Estimated by a model fitted to DFT

At the ML-estimated HSE06 level, a single F atom replacing N as a nearest neighbour of a single Ga interstitial in α-GaN shows a binding energy (positive if they attract) (F_N(+2) + Ga_i(+3) → F_N–Ga_i(+5)) of -2.47 eV.
At the estimated HSE06 level, In on the Si sublattice paired with a single Fe interstitial at nearest-neighbour distance in sinoite (Si2N2O) shows an energy lowering upon pairing, In_Si(-1) + Fe_i(0) → In_Si–Fe_i(-1) of 0.34 eV.
According to ML-DFT-HSE06, an interstitial vanadium atom neighboring a sulfur substitutional on oxygen in bixbyite In2O3 has a binding energy of the complex for Fermi level in the middle of the gap (positive = bound) of -0.42 eV.
According to surrogate HSE06, Sn in place of one Ga atom next to a F interstitial in β-Ga2O3 has a binding energy (positive if they attract) (between neutral defects) of 3.43 eV.
According to ML-HSE06, Cd on Zr's site next to Mg on Zr's site in monoclinic ZrO2 (remark: shallow levels aren't counted) has a -2/-4 level, VBM-referenced of 2.03 eV.
At the ML-HSE06 level, interstitial Cr next to interstitial H in diamond-cubic Ge (Fd-3m) shows a binding energy at E_F = the conduction band's bottom of 1.4 eV.
At the estimated HSE06 level, the Re_Zn-Te_S complex in cubic ZnS (remark: shallow levels aren't counted) shows a +1/0 ionization level above the VBM of 2.3 eV.
At the ML-HSE06 level, mobile interstitial Hf with charge +4 in LaAlO3 (rhombohedral) shows a long-range migration barrier of 2.79 eV.